Machine-learning estimates, not calculations

{"compound": "Pnma CuSbS2(100) with a Fm-3m NiO(100) overlayer", "method": "ML-predicted r²SCAN+rVV10", "work per unit area to separate the interface into two free surfaces [J/m^2]": 0.74}
{"compound": "I4/mmm Tb2O2Te(101) with a Fm-3m Au(111) overlayer", "method": "ML-predicted r²SCAN+rVV10", "remark": "this method failed a lab check: work of separation", "work per unit area to separate the interface into two free surfaces [J/m^2]": 1.11}